Values estimated by a neural network for materials that may not exist:

Crystal & Theory & Remark & Result \\
\hline
Si$_{0.21875}$Ge$_{0.65625}$Sn$_{0.125}$/Si$_{0.5625}$Ge$_{0.4375}$ heterojunction, (001) orientation, at the in-plane lattice constant of Ge & ML-HSE06 with spin–orbit coupling & this method failed a lab check & conduction-band offset (Si$_{0.5625}$Ge$_{0.4375}$ minus Si$_{0.21875}$Ge$_{0.65625}$Sn$_{0.125}$) -0.43 eV \\
In$_{0.5625}$Ga$_{0.4375}$As/Al$_{0.375}$Ga$_{0.625}$As heterojunction, (001) orientation, at the in-plane lattice constant of GaAs & ML-HSE06 with spin–orbit coupling & this method failed a lab check & conduction-band offset (Al$_{0.375}$Ga$_{0.625}$As minus In$_{0.5625}$Ga$_{0.4375}$As) 0.72 eV \\
Si$_{0.84375}$Ge$_{0.0625}$Sn$_{0.09375}$/Ge heterojunction, (001) orientation, at the in-plane lattice constant of Sn & ML-HSE06 with spin–orbit coupling & this method failed a lab check & conduction-band offset (Ge minus Si$_{0.84375}$Ge$_{0.0625}$Sn$_{0.09375}$) 0.31 eV \\
In$_{0.0625}$Al$_{0.0625}$Ga$_{0.875}$Sb/InAs$_{0.8125}$P$_{0.1875}$ heterojunction, (110) orientation, at the in-plane lattice constant of GaSb & ML-HSE06 with spin–orbit coupling & this method failed a lab check & conduction-band offset (InAs$_{0.8125}$P$_{0.1875}$ minus In$_{0.0625}$Al$_{0.0625}$Ga$_{0.875}$Sb) -0.91 eV \\